ML estimates for possibly hypothetical materials (not simulated directly).

formula & functional & interfacial energy σ [J m-2] \\
\hline
O-terminated diamond (111) contacted by CoAl & ML-r2SCAN & -4.86 \\
H-terminated diamond (110) contacted by Pd$_{2}$Ge & ML-r2SCAN & 0.32 \\
GaAs (110) contacted by HfPd$_{3}$ & ML-r2SCAN & 1.15 \\
ZnO (0001) contacted by V$_{3}$Si & ML-r2SCAN & -1.07 \\
CuZn on GaAs(001) & ML-r2SCAN & 1.03 \\
InGaAs$_{2}$ (110) contacted by VNi$_{3}$ & ML-r2SCAN & 0.90 \\
CdTe (001) contacted by HfSi$_{2}$ & ML-r2SCAN & 0.32 \\
AlN (0001) contacted by SnP$_{3}$ & ML-r2SCAN & 1.81 \\
ZnO (0001) contacted by Cr$_{3}$Ga & ML-r2SCAN & 1.49 \\
GaAs (001) contacted by Au$_{2}$Pb & ML-r2SCAN & 0.50 \\
CdS (10$\bar{1}$0) contacted by NiZn & ML-r2SCAN & 0.74 \\
PtGa2 on InAlAs2(001) & ML-r2SCAN & 0.79 \\
CaAg on SiGe(110) & ML-r2SCAN & -0.12 \\
NbN on CdTe(001) & ML-r2SCAN & 0.30 \\
3C-SiC (001) contacted by LaZn$_{4}$ & ML-r2SCAN & 1.81 \\
GaN (10$\bar{1}$0) contacted by Pd$_{3}$Pb & ML-r2SCAN & 1.48 \\
Ga$_{2}$AsP (001) contacted by Y$_{5}$Sn$_{3}$ & ML-r2SCAN & -0.92 \\
ZnSe (110) contacted by CoSi$_{2}$ & ML-r2SCAN & 1.72 \\
TaRu on InAs(001) & ML-r2SCAN & 0.53 \\
ZrGe on Ge(111) & ML-r2SCAN & 0.90 \\
Mg5Ga2 on Ge(001) & ML-r2SCAN & 0.46 \\
InAlAs$_{2}$ (110) contacted by Pd$_{2}$Si & ML-r2SCAN & 0.86 \\
AlP (001) contacted by LaSe & ML-r2SCAN & 0.65 \\
ZnS (001) contacted by Y$_{3}$Si$_{5}$ & ML-r2SCAN & -0.59 \\